Estimated by a model fitted to DFT

monoclinic HfO2 in P21/c, Lu on Hf's site next to Sn on Hf's site
functional: ML-predicted hybrid DFT (HSE06)
association energy (Lu(Hf)• + Sn(Hf)× -> (Lu(Hf)–Sn(Hf))•, isolated defects minus complex): 0.16 eV